Machine-learning estimates, not calculations

Q: What does surrogate r2SCAN give for interstitial Cd in the 0 charge state in monoclinic ZrO2?
A: The migration barrier is 2.13 eV.

Q: What does ML-predicted HSE06 give for Mn on Ga's site next to Mn on Ga's site in wurtzite GaN (remark: shallow levels aren't counted)?
A: The energy of the +1/0 transition above the valence band top is 0.85 eV.

Task: estimate the ML-estimated HSE06 result for the nearest-neighbour configuration of the La_In substitutional defect and the Sr-on-In substitution in bixbyite In2O3.
Answer: binding energy at E_F = mid-gap 0.02 eV

Task: estimate the estimated HSE06 result for the F_i defect directly beside the Te-on-Si substitution in 4H-SiC in P63mc (remark: shallow levels aren't counted).
Answer: +1/-1 level, VBM-referenced 2.65 eV

Task: estimate the ML-estimated HSE06 result for Zn on the Y sublattice directly beside a single Co interstitial in bixbyite Y2O3.
Answer: complex binding energy, Zn_Y(+1) + Co_i(+2) → Zn_Y–Co_i(+3) 1 eV

Q: What does ML-estimated HSE06 give for Mg on Zr's site next to interstitial Ni in zircon (ZrSiO4) (remark: shallow levels aren't counted)?
A: The position of the -1/-2 level above the VBM is 4.63 eV.

Task: estimate the ML-predicted HSE06 result for Cd substituting for Hf in the first coordination shell of a single Si atom replacing O in monoclinic HfO2 in P21/c (remark: shallow levels aren't counted).
Answer: location of ε(-3/-4) above the valence band edge 4.14 eV

Q: What does ML-HSE06 give for the first-neighbour pair formed by substitutional K on the Si site and a single Hf atom replacing Si in α-quartz SiO2?
A: The reaction energy gain for Hf_Si(0) + K_Si(-2) → Hf_Si–K_Si(-2) is 0.6 eV.

Q: What does surrogate HSE06 give for Zr substituting for In as a nearest neighbour of the Sb-on-Zn substitution in InGaZnO4 in P2/m (an ordered alloy) (remark: shallow levels aren't counted)?
A: The transition level above valence band (+4/+2) is 1.82 eV.

Q: What does estimated HSE06 give for the Ga_Sn-Sr_Sn complex in rutile SnO2 (remark: shallow levels aren't counted)?
A: The thermodynamic charge transition level (+1/0) from the valence band is 0.5 eV.

Task: estimate the ML-predicted HSE06 result for a Sb_Ge substitution paired with a K atom at an interstitial site in diamond-cubic Ge.
Answer: complex binding energy for total charge +2 -0.25 eV

Q: What does ML-r2SCAN give for Zr_C bound to a nearest-neighbour C vacancy in TaC in Fm-3m (rock-salt)?
A: The migration barrier is 4.2 eV.

Task: estimate the surrogate r2SCAN result for interstitial Fe [0] in C (diamond-cubic).
Answer: migration energy 1.28 eV

Q: What does ML-predicted HSE06 give for the Y_Ga-Zn_Ga complex in beta-Ga2O3?
A: The reaction energy gain for Y_Ga(0) + Zn_Ga(+1) → Y_Ga–Zn_Ga(+1) is 0.1 eV.

Task: estimate the ML-estimated HSE06 result for the first-neighbour pair formed by an extra H atom between lattice sites and an interstitial Cr atom in zinc-blende GaAs (remark: shallow levels aren't counted).
Answer: thermodynamic +1/0 level above the valence band 0.68 eV

Task: estimate the ML-estimated HSE06 result for a vacant phosphorus site beside substitutional yttrium on the indium sublattice in zinc-blende InP.
Answer: complex binding energy, Y_In(0) + v_P(+3) → Y_In–v_P(+3) 0.04 eV